| Compound | Space group | System | Method | Remark | Result |
|---|---|---|---|---|---|
| amorphous SiO₂–HfO₂ dielectric stack whose Al–Y–O interlayer contains 3.6×10¹⁴ cations per square centimetre (50% Al and 50% Y) | - | - | ML-r²SCAN | a learned potential made the glass; this method failed a lab check; the HfO2 is largely crystalline | V_t shift -0.171 V |
| rhombohedral CaZrTi₂S₇ | R3 | - | ML-r²SCANh | without LO-TO splitting | highest Γ-point phonon frequency 387 cm^-1 |
| tetragonal La₂AsP | P4̄m2 | - | ML-HSE06+D3 | - | predicted band gap 0.16 eV |
| glassy 73SiO₂-27SnO₂ (mol%) | - | - | ML-r²SCAN | a learned potential made the glass | ε(0) 5.63 |
| orthorhombic TlGaTe₂Br₂ | Pnnm | - | ML-r²SCAN+rVV10 | - | E_form -0.63 eV atom⁻¹ |
| Ac2AgSbSe5 | C2 | - | ML-r²SCAN | - | r2SCAN high-frequency relative permittivity 10.1 |
| orthorhombic SrGa₂O₄ | Pnma | Srᵢ | an ML model of the study of a defect (r²SCAN, against HSE06's band edges) | further charges may be stable | defect formation energy E_f (E_F at midgap, most favorable chemical potentials) 6.69 eV |
| hexagonal Ca₄In₈CN₇ | P6₃/mcm | - | ML-GW (G0W0 from r²SCAN) | - | predicted band gap 0.77 eV |
| LuMo on HfO₂, with 4.5 O/nm² at the interface | - | - | ML-r²SCAN | a learned potential made the glass; this method failed a lab check | effective work function of the metal on the dielectric 3.42 eV |
| hexagonal Co(0001)/high-temperature hexagonal BaAl₂O₄(0001) stack | - | - | ML-r²SCAN+rVV10 | this method failed a lab check | W_sep 1.43 J/m2 |
| Ti-terminated orthorhombic perovskite-structured CaTiO₃(010) covered by CuZn(110) | - | - | ML-r²SCAN+rVV10 with HSE06 band edges | - | electron injection barrier 0.42 eV |
| Ho2IrCu | P21/m | - | ML-r²SCAN | - | plasma frequency 3.79 eV |